Estimates, from a fitted model

HIr (ML-estimated bulk modulus K: 276 GPa)
CaP2O4 (Pnma) (ML-estimated bulk modulus K: 47.3 GPa)
S3Te (ML-estimated bulk modulus K: 19.7 GPa)
Ba8Ge7 (P213, cubic) (ML-estimated bulk modulus K: 30.2 GPa)
Mn6Y8Se3S21 (ML-estimated bulk modulus K: 77 GPa)
BaCoC2O6 (ML-estimated bulk modulus K: 68 GPa)